Task: estimate the ML-r²SCAN result for an In2(CO3)3(21-31) slab in R32.
Answer: specific surface energy 0.66 J/m²

Q: What does ML-r²SCAN give for a GeW2O6(110) slab in Pbcn?
A: The specific surface energy is 0.88 J/m².

Task: estimate the ML-r²SCAN result for a GePd3Rh12(121) slab in P2/m.
Answer: specific surface energy 1.92 J/m²

Q: What does ML-r²SCAN+rVV10 give for a PdSiO4(0001) slab in R-3m?
A: The specific surface energy is 0.22 J/m².

Task: estimate the ML-r²SCAN result for a Ca3NpO6(112) slab in P-4m2.
Answer: specific surface energy 0.97 J/m²

Task: estimate the ML-r²SCAN+rVV10 result for an Ag2HgSnTe2Se2(100) slab in C2.
Answer: specific surface energy 0.30 J/m²

Q: What does ML-r²SCAN give for a BaAuH(10-13) slab in P6_3/mmc?
A: The specific surface energy is 0.47 J/m².

Q: What does ML-r²SCAN give for a Hg3Be2S5(101) slab in P2_1?
A: The specific surface energy is 0.31 J/m².